Machine-learning estimates, not calculations

surrogate r2SCAN+rVV10 gives P2_1/m TaSe3 (001) with a Pm-3m ScRh3 (110) overlayer a work of separation (WoS) of 2.16 J/m². surrogate r2SCAN+rVV10 predicts that I222 Ag2BaSnSe4 (001) with a Fm-3m KI (110) overlayer has a work of separation (WoS) of 0.36 J/m². surrogate r2SCAN+rVV10 gives Ia-3 AgSbF6 (100) with an I-43d Cu15Si4 (100) overlayer (remark: this method failed a lab check: work of separation) a work of separation (WoS) of 1.54 J/m². surrogate r2SCAN+rVV10 predicts that P6_3/mmc MoS2 (0001) with a Fm-3m Yb (111) overlayer (remark: this method failed a lab check: work of separation) has a work of separation (WoS) of 1.36 J/m².